Surrogate-model predictions

| Crystal | Functional | Remark | Result |
|---|---|---|---|
| orthorhombic Cs2P3(001) covered by hexagonal MgTe(10-10) | ML-r2SCAN+rVV10 | - | work of separation per unit area 0.22 J m⁻² |
| Ba(110) on Re-ended ReB2(0001) (rhenium diboride structure) | ML-r2SCAN+rVV10 | this method has passed no lab check, and failed one on pairs that react | interface separation energy 2.11 J m⁻² |